Machine-learning estimates, not calculations

| compound | theory | remark | work of separation [J/m^2] |
|---|---|---|---|
| cubic ThRh3 (110) on top of cubic Sr3BiN (110) | ML-predicted r²SCAN+rVV10 | this method failed a lab check: work of separation | 2.21 |
| orthorhombic HfSi2 (010) on top of cubic YIr2 (110) | ML-predicted r²SCAN+rVV10 | - | 4.84 |
| P42/mnm MoO2(101) on I4/mmm RbAgO(101) | ML-predicted r²SCAN+rVV10 | this method failed a lab check: work of separation | 0.54 |
| P42/mnm TiO2(110) on P-4m2 InGaSb2(100) [zincblende (110)] | ML-predicted r²SCAN+rVV10 | - | 0.65 |
| orthorhombic FeAl6 (001) on top of orthorhombic Cu2CdSiS4 (010) | ML-predicted r²SCAN+rVV10 | this method failed a lab check: work of separation | 1.26 |
| P213 PtAl(111) on P63/mmc MoTe2(0001) | ML-predicted r²SCAN+rVV10 | this method failed a lab check: work of separation | 1.24 |
| cubic TiC (100) on top of monoclinic Ag2SiS3 (001) | ML-predicted r²SCAN+rVV10 | this method failed a lab check: work of separation | 0.59 |
| trigonal Sb2Te (0001) on top of cubic Bi2Ir2O7 (111) | ML-predicted r²SCAN+rVV10 | - | 0.89 |
| hexagonal Ta2GaC (0001) on top of monoclinic LaVO4 (010) | ML-predicted r²SCAN+rVV10 | this method failed a lab check: work of separation | 1.94 |
| hexagonal Er (0001) on top of rhombohedral GeSb2Te4 (0001) | ML-predicted r²SCAN+rVV10 | this method failed a lab check: work of separation | 1.97 |
| hexagonal Mo2GaC (10-10) on top of cubic NbN (100) | ML-predicted r²SCAN+rVV10 | - | 1.98 |
| cubic NdTe (100) on top of hexagonal WC (10-10) | ML-predicted r²SCAN+rVV10 | - | 2.24 |
| cubic Nb3Pt (111) on top of cubic ThN (100) | ML-predicted r²SCAN+rVV10 | - | 3.07 |
| cubic Ir3Ge7 (110) on top of cubic LiI (100) | ML-predicted r²SCAN+rVV10 | this method failed a lab check: work of separation | 0.52 |
| film of AgMg (110) on GeO2 (100) (rutile type) | ML-predicted r²SCAN+rVV10 | this method failed a lab check: a work of adhesion's change between two substrates | 1.4 |
| I4/mcm CuAl2(211) on Pnnm Bi2O2S(021) | ML-predicted r²SCAN+rVV10 | this method failed a lab check: work of separation | 1.21 |